According to ML-r2SCAN with HSE06's shift, melt-quenched amorphous Nb₀.₉₆Sr₀.₀₄OxNy (N/(N+O) = 0.5) (remark: a learned potential made the glass; this method failed a lab check) has a predicted E_Tauc of 2.89 eV. According to ML-r2SCAN with HSE06's shift, melt-quenched amorphous Si₀.₄₄Sr₀.₃₈P₀.₁₈O₁.₇₁ (remark: a learned potential made the glass; this method failed a lab check) has a predicted E_Tauc of 6.58 eV. At the ML-r2SCAN with HSE06's shift level, melt-quenched amorphous Zr₀.₉₁La₀.₀₉OxNy (N/(N+O) = 0.12) (remark: a learned potential made the glass; this method failed a lab check) shows a predicted E_Tauc of 3.90 eV. According to ML-r2SCAN with HSE06's shift, melt-quenched amorphous Lu₀.₃₉Al₀.₃₂P₀.₂₉O₁.₇₉ (remark: a learned potential made the glass; this method failed a lab check) has a predicted E_Tauc of 6.35 eV. At the ML-r2SCAN with HSE06's shift level, melt-quenched amorphous Si₀.₆₄Ge₀.₁₉Nb₀.₁₇O₂.₀₈₅ (remark: a learned potential made the glass; this method failed a lab check) shows a predicted E_Tauc of 5.05 eV. According to ML-r2SCAN with HSE06's shift, amorphous Si68Al32 oxynitride with 22% N (remark: a learned potential made the glass; this method failed a lab check) has a predicted E_Tauc of 5.77 eV. At the ML-r2SCAN with HSE06's shift level, amorphous Si79Y21 oxynitride with 50% N (remark: a learned potential made the glass; this method failed a lab check) shows a predicted E_Tauc of 4.72 eV. At the ML-r2SCAN with HSE06's shift level, melt-quenched amorphous Zr₀.₄₇Te₀.₄₄Hf₀.₀₉O₂ (remark: a learned potential made the glass; this method failed a lab check) shows a predicted E_Tauc of 3.95 eV. According to ML-r2SCAN with HSE06's shift, amorphous Fe90Si10 oxide (remark: a learned potential made the glass; this method failed a lab check) has a predicted E_Tauc of 3.89 eV. At the ML-r2SCAN with HSE06's shift level, melt-quenched amorphous As₂₁Li₄₂Sb₈Te₂₉ (remark: a learned potential made the glass; this method failed a lab check) shows a predicted E_Tauc of 1.42 eV. At the ML-r2SCAN with HSE06's shift level, melt-quenched amorphous Hf₀.₃₈Zr₀.₃₄Ti₀.₂₈O₂ (remark: a learned potential made the glass; this method failed a lab check) shows a predicted E_Tauc of 4.35 eV. According to ML-r2SCAN with HSE06's shift, amorphous As30Ge51S19 (remark: a learned potential made the glass; this method failed a lab check) has a predicted E_Tauc of 0.53 eV. At the ML-r2SCAN with HSE06's shift level, melt-quenched amorphous Si₀.₅₆Al₀.₂₅Y₀.₁₉OxNy (N/(N+O) = 0.35) (remark: a learned potential made the glass; this method failed a lab check) shows a predicted E_Tauc of 4.95 eV. At the ML-r2SCAN with HSE06's shift level, amorphous Ge19Ag9Se53Te19 (remark: a learned potential made the glass; this method failed a lab check) shows a predicted E_Tauc of 0.98 eV. According to ML-r2SCAN with HSE06's shift, melt-quenched amorphous Te₀.₅₄B₀.₄₆O₁.₇₇ (remark: a learned potential made the glass; this method failed a lab check) has a predicted E_Tauc of 3.76 eV. According to ML-r2SCAN with HSE06's shift, amorphous Si67Hf14B13P6 oxide (remark: a learned potential made the glass; this method failed a lab check) has a predicted E_Tauc of 6.63 eV. According to ML-r2SCAN with HSE06's shift, melt-quenched amorphous Si₀.₉₆Y₀.₀₄OxNy (N/(N+O) = 0.48) (remark: a learned potential made the glass; this method failed a lab check) has a predicted E_Tauc of 4.95 eV. At the ML-r2SCAN with HSE06's shift level, melt-quenched amorphous Ga₀.₆₈Ge₀.₂₃Ta₀.₀₉O₁.₇₀₅ (remark: a learned potential made the glass; this method failed a lab check) shows a predicted E_Tauc of 4.00 eV. According to ML-r2SCAN with HSE06's shift, amorphous Sn30S18Te44Se8 (remark: a learned potential made the glass; this method failed a lab check) has a predicted E_Tauc of 0.49 eV. At the ML-r2SCAN with HSE06's shift level, amorphous La79As21 oxide (remark: a learned potential made the glass; this method failed a lab check) shows a predicted E_Tauc of 4.81 eV. At the ML-r2SCAN with HSE06's shift level, melt-quenched amorphous Ta₀.₆₄Nb₀.₂₃Ti₀.₀₈Hf₀.₀₅O₂.₄₃₅ (remark: a learned potential made the glass; this method failed a lab check) shows a predicted E_Tauc of 4.38 eV. According to ML-r2SCAN with HSE06's shift, melt-quenched amorphous Al₀.₅Te₀.₂₇Si₀.₁₇W₀.₀₆O₁.₈₁ (remark: a learned potential made the glass; this method failed a lab check) has a predicted E_Tauc of 4.18 eV. At the ML-r2SCAN with HSE06's shift level, amorphous Ge62Zr25Ti9Al4 oxide (remark: a learned potential made the glass; this method failed a lab check) shows a predicted E_Tauc of 4.84 eV. At the ML-r2SCAN with HSE06's shift level, melt-quenched amorphous Si₀.₄₉Al₀.₃₁Zr₀.₁₄B₀.₀₆OxNy (N/(N+O) = 0.2) (remark: a learned potential made the glass; this method failed a lab check) shows a predicted E_Tauc of 4.52 eV. At the ML-r2SCAN with HSE06's shift level, melt-quenched amorphous Hf₀.₈₅Al₀.₁₅OxNy (N/(N+O) = 0.4) (remark: a learned potential made the glass; this method failed a lab check) shows a predicted E_Tauc of 3.51 eV. At the ML-r2SCAN with HSE06's shift level, melt-quenched amorphous B₀.₅₄Si₀.₂₅Sr₀.₂₁O₁.₅₂ (remark: a learned potential made the glass; this method failed a lab check) shows a predicted E_Tauc of 6.89 eV. At the ML-r2SCAN with HSE06's shift level, amorphous Sb4S89P7 (remark: a learned potential made the glass; this method failed a lab check) shows a predicted E_Tauc of 2.28 eV. According to ML-r2SCAN with HSE06's shift, melt-quenched amorphous W₀.₆₃Lu₀.₂₄Mg₀.₁₃O₂.₃₈ (remark: a learned potential made the glass; this method failed a lab check) has a predicted E_Tauc of 4.31 eV. At the ML-r2SCAN with HSE06's shift level, melt-quenched amorphous Si₀.₉Ca₀.₁OxNy (N/(N+O) = 0.5) (remark: a learned potential made the glass; this method failed a lab check) shows a predicted E_Tauc of 5.11 eV. At the ML-r2SCAN with HSE06's shift level, amorphous 64SrO–36TeO2 (mol%) (remark: a learned potential made the glass; this method failed a lab check) shows a predicted E_Tauc of 3.74 eV. At the ML-r2SCAN with HSE06's shift level, amorphous Zr44Al39Si17 oxynitride with 46% N (remark: a learned potential made the glass; this method failed a lab check) shows a predicted E_Tauc of 3.59 eV. At the ML-r2SCAN with HSE06's shift level, melt-quenched amorphous Zr₀.₆₅La₀.₂₅Y₀.₁O₁.₈₂₅ (remark: a learned potential made the glass; this method failed a lab check) shows a predicted E_Tauc of 5.20 eV.